compound, space group, theory, result
intermetallic VMnRh4Ga2, P4/mmm, ML-r2SCAN meta-GGA, ħω_p 2.56 eV
intermetallic ZrMnFe, Imma, ML-r2SCAN meta-GGA, ħω_p 3.40 eV
intermetallic Mg12Al3CdAg4, R-3m, ML-r2SCAN meta-GGA, ħω_p 4.55 eV
ordered Ag2Te0.5Se2.5, P-1, ML-r2SCAN+rVV10, ħω_p 2.07 eV
intermetallic Sc2IrPtIn4, Amm2, ML-r2SCAN meta-GGA, ħω_p 3.96 eV
scandium titanium platinum nitride (Sc2Ti5PtN5), C2/m, ML-r2SCAN meta-GGA, ħω_p 3.00 eV
intermetallic ReFe2Al3, Pmmm, ML-r2SCAN meta-GGA, ħω_p 2.79 eV
intermetallic Y2Zn16In, R3m, "ML-r2SCAN, from the Fermi surface", mean intraband plasma frequency 4.29 eV
intermetallic AuIr2Pt, P42/mnm, ML-r2SCAN meta-GGA, ħω_p 5.98 eV
intermetallic Mg2GaBi, P21/m, ML-r2SCAN+rVV10, ħω_p 4.12 eV
intermetallic Sn2Pd5Au5, C2/m, ML-r2SCAN meta-GGA, ħω_p 5.33 eV
RbSrTaGaO6, F-43m, ML-r2SCAN meta-GGA, ħω_p 1.88 eV
MoScB, P-3m1, ML-r2SCAN meta-GGA, ħω_p 3.06 eV
Pt2Ni, I4/mmm, "ML-r2SCAN, from the Fermi surface", mean intraband plasma frequency 7.28 eV
intermetallic LaNi10Sn2, Immm, ML-r2SCAN meta-GGA, ħω_p 2.76 eV
intermetallic Zr6NbSc, Fmmm, ML-r2SCAN meta-GGA, ħω_p 3.77 eV
Ca3Fe3CoPd21Pt, P4/mmm, ML-r2SCAN meta-GGA, ħω_p 3.80 eV
beryllium hafnium zirconium telluride (Be2HfZrTe2), P-3m1, ML-r2SCAN+rVV10, ħω_p 3.13 eV
HfFe2Cu, Immm, ML-r2SCAN meta-GGA, ħω_p 4.23 eV
YFeRh4Ga2, P4/mmm, ML-r2SCAN meta-GGA, ħω_p 2.65 eV
intermetallic Hf3Al2Cu6Au9, P-3, ML-r2SCAN meta-GGA, ħω_p 3.52 eV
V3Sb2Pd18Au5, C2/m, "ML-r2SCAN, from the Fermi surface", mean intraband plasma frequency 2.50 eV
Ti10Mn4CrGa10, Pnnn, ML-r2SCAN meta-GGA, ħω_p 1.92 eV
titanium tantalum nitride (Ti4TaN2), R-3m, ML-r2SCAN meta-GGA, ħω_p 3.21 eV